Properties predicted by machine learning for possibly hypothetical materials.

- SnHgRb₂F₈ (space group P2/m): ML-r²SCAN hole effective mass mh* 8.2 m_0
- argentic oxide (space group P6₂22): ML-r2SCAN, from the Fermi surface mean plasma frequency 1.87 eV
- AuInZrS3 (space group P21/m): ML-r²SCAN (remark: without LO-TO splitting) maximum zone-center phonon frequency (no LO-TO splitting) 333 cm-1
- Ca₃GeO₅ (space group P4/ncc): ML-r²SCAN ε_elec from r2SCAN 3.26
- Ge₀.₅₃₁₂₅Si₀.₄₆₈₇₅/Ge₀.₈₇₅Si₀.₁₂₅ heterojunction, pseudomorphic on Si₀.₂₅Ge₀.₇₅(001): ML-HSE06 with spin–orbit coupling (remark: this method failed a lab check) band offset CBM(Si₀.₁₂₅Ge₀.₈₇₅) − CBM(Si₀.₄₆₈₇₅Ge₀.₅₃₁₂₅) 0.29 eV
- Al₂ZnB₂₈ (space group P1): ML-r²SCAN (remark: without LO-TO splitting) maximum zone-center phonon frequency (no LO-TO splitting) 1084 cm-1
- Pnma Ca2GeO4(101) on I4/mcm BaTe2(100): ML-r2SCAN+rVV10 (remark: this method failed a lab check) interface separation energy 0.85 J m⁻²
- Pu₆Na₂S₉ (space group P3̄1m): ML-r²SCAN bulk modulus K 50.7 GPa
- Ba₆As₃O₂(100) (space group I4/mmm): ML-GGA-PBEsol specific surface energy 0.39 J m⁻²
- AlF₃(011̄2)/K₂SO₄(001) heterostructure: ML-r2SCAN+rVV10 with HSE06 band edges band offset VBM(AlF₃) − VBM(K₂SO₄) -4.48 eV
- In0.25Ga0.75P/GaP on GaAs(110): ML-HSE06 with spin–orbit coupling (remark: this method failed a lab check) band offset VBM(In₀.₂₅Ga₀.₇₅P) − VBM(GaP) -0.07 eV
- CoTc₃(110) (space group Pmmn): an ML model of the study of adsorption in HSE06+D4 (starting from r2SCAN's structures) HSE06+D4 adsorption energy of sulfur -2.93 eV
- AuIn3Sb2Te2 (space group Ima2): ML-r2SCAN+rVV10 predicted electronic band gap 0.00 eV
- Ga₃Pd₂Y₂ (space group C2/m): ML-r²SCAN ΔHf -0.83 eV/atom
- NaNbO₃/LaScO₃ heterojunction, pseudomorphic on SrSnO₃(001): an ML model of a dielectric-dependent hybrid with spin–orbit coupling (remark: this method failed a lab check) band offset CBM(LaScO₃) − CBM(NaNbO₃) 2.91 eV
- amorphous Hf56Ti19Ni15Si10 oxide: ML-r2SCAN+rVV10 (remark: a learned potential made the glass) ρ 7.38 g/cm^3
- Rb₄OTe (space group Cmcm), O-site C: ML-r2SCAN with HSE06 band edges (remark: further charges may be stable) acceptor level (0/-) above Ev 2.36 eV
- Be₂ZnF₁₂ (space group P1̄): ML-r2SCAN+U+rVV10 (remark: without LO-TO splitting) maximum zone-center phonon frequency (no LO-TO splitting) 1001 cm-1
- K0.5Ag0.5NbO3/LaAlO3 on BaHf0.75Sn0.25O3(001): an ML model of a dielectric-dependent hybrid with spin–orbit coupling (remark: this method failed a lab check) band offset CBM(LaAlO₃) − CBM(K₀.₅Ag₀.₅NbO₃) 1.94 eV
- interface between ScSn₂ and α-Ga₂O₃(0001): ML-r2SCAN with HSE06 band edges (remark: this method failed a lab check) n-type Schottky barrier height 0.18 eV
- β-Ga₁.₅In₀.₅O₃/β-Al₀.₂₅In₀.₅Ga₁.₂₅O₃ heterojunction, pseudomorphic on β-Al₀.₇₅In₀.₅Ga₀.₇₅O₃(010): an ML model of a dielectric-dependent hybrid with spin–orbit coupling (remark: this method failed a lab check) band offset VBM(β-In₀.₅Ga₁.₅O₃) − VBM(β-Al₀.₂₅In₀.₅Ga₁.₂₅O₃) -0.09 eV
- bilayer LuAgP2Se6: ML-r2SCAN+rVV10 (remark: this method failed a lab check) separation work 0.256 J m⁻²
- TiN(100) contact to single-layer WSi₂N₄: ML-r2SCAN+rVV10 work of separation without relaxation 0.46 J m⁻²
- Mo₂C(101) deposited on InSb(100): ML-r2SCAN+rVV10 with HSE06 band edges (remark: this method failed a lab check) n-type Schottky barrier height -0.10 eV